SrF2(111)/PbS(100) junction, fit 2 / ML-r2SCAN+rVV10 with HSE06 band edges / valence band offset E_v(SrF2) − E_v(PbS): -5.2 eV
SnVSbO6 in P42nm / ML-r2SCAN+U and PBEsol+U / ε_∞: 5.0
LiAg3Cu4Al8Se16 in I-4 / ML-HSEsol / predicted band gap: 2.3 eV
C16H13BrO in P-1, No. 2, (100)-oriented surface, from the bulk band edges / ML-HSE06 / E_vac − E_VBM: 5.8 eV
BaGe2O5 in P-1, Ba and Ge on each other's sites, charge: 0 / ML-r2SCAN / formation energy of a close antisite pair: 6.9 eV
AlN (aluminum nitride) in P6_3mc, No. 186, Zn incorporated on the Al sublattice / ML-PBE0 (remark: further charges may be stable) / (-1/0) level relative to the valence band maximum: 1.2 eV
Br3 C2 I1 La4 Pa1 in R-3m, No. 166 / ML-HSE06 / predicted band gap: 0.0 eV
Fe2Pd7 in Fmmm, Fe and Pd on each other's sites, charge: 0 / ML-r2SCAN / formation energy of a close antisite pair: 0.2 eV
Br2 F4 K1 Ta1 in P2_1/m, No. 11 / ML-HSE06 / predicted band gap: 4.6 eV
Al3Ru on amorphous SiO2 / ML-r2SCAN (remark: a learned potential made the glass; this method failed a lab check) / metal gate effective work function: 3.9 eV
Si0.5625Ge0.4375/Si0.0625Ge0.9375 on Si0.5Ge0.5(001) / ML-HSE06 + spin-orbit coupling (remark: this method failed a lab check) / conduction band offset E_c(Si0.0625Ge0.9375) − E_c(Si0.5625Ge0.4375): 0.3 eV
B2 Fr2 O6 Rb1 in C2/m, No. 12 / ML-HSE06 / predicted band gap: 0.7 eV
Ge3 Mo1 Rh6 Ta1 Zr9 in Pm, No. 6, (001)-oriented surface / ML-r2SCAN / specific surface energy: 1.9 J m⁻²
a-Si0.4Y0.34Hf0.18Ga0.08O1.79 / ML-r2SCAN+rVV10 (remark: a learned potential made the glass) / per-atom formation energy: -3.4 eV atom⁻¹
Pb(111)/VC(110) interface / ML-r2SCAN+rVV10 (remark: this method failed a lab check) / ideal work of separation: 2.0 J m⁻²
niobium boride (Nb4B) in Pm-3m, No. 221 / ML-rev-vdW-DF2 / ΔH_f: -0.2 eV atom⁻¹